Approximate values from a learned model for real and hypothetical materials (not simulated directly)

We ran ML-r2SCAN with HSE06 band edges on Y on Sr's site in Ba3SrZn2W2O12 (space group R3m) (remark: further charges may be stable) and found that its (+/0) donor level above the valence band is 3.82 eV. We ran ML-r2SCAN with HSE06 band edges on In-site Sn in ordered In₀.₅Al₀.₅P (space group P4̄m2) (remark: further charges may be stable) and found that its (+/0) donor level above the valence band is 2.14 eV. We ran ML-r2SCAN with HSE06 band edges on O on P's site in Li3P7 (space group P212121) (remark: further charges may be stable) and found that its (+/0) donor level above the valence band is 0.97 eV. We ran ML-r2SCAN with HSE06 band edges on P-site Ge in SnAu₃P₇ (space group P2₁/m) (remark: further charges may be stable) and found that its (+/0) donor level above the valence band is 0.01 eV. We ran ML-r2SCAN with HSE06 band edges on Mg-site Tb in MoMgO₄ (space group C2/m) (remark: further charges may be stable; 4f levels left out) and found that its (+/0) donor level above the valence band is 3.86 eV. We ran ML-DD-RSH-CAM on antisite O on the Bi sublattice in BiY₃O₃ (space group C2/m) (remark: further charges may be stable) and found that its (+/0) donor level above the valence band is 0.18 eV. When a native N interstitial in ordered Sc₀.₇₅In₀.₂₅N (space group Cm) is calculated with ML-HSE06 (remark: further charges may be stable), the (+/0) donor level above the valence band is 1.12 eV. When W on Ta's site in GaTaO4 (space group Pbcn) is calculated with ML-HSE06 (remark: further charges may be stable), the (+/0) donor level above the valence band is 3.52 eV.